Formula; Space group; Method; Estimated bandgap [eV]
CuPd6Te6; I4/m; ML-HSE; 0.0
Fe4HfSb2Sc3; F-43m; ML-HSE; 0.0
Zn4MnO5; P3m1; ML-HSE; 1.5
As5Ca5Np; C2/m; ML-HSE; 0.6
Ca2MoO6Zn; R3; ML-HSE; 3.8
BO3S6WY3; Pmn21; ML-HSE; 2.3
C14H14BrNO5; P21; ML-HSE; 4.0
AuGeInPd3; P21/m; ML-HSE; 0.0
Be2CdHgS4; Pc; ML-HSE; 3.0
C6H6GaN3O2S; P-1; ML-HSE; 3.9
Si5As6O25; P-1; ML-HSE; 5.4
Sn2(PO4)F; P21/c; ML-GW (G0W0@HSE06); 5.4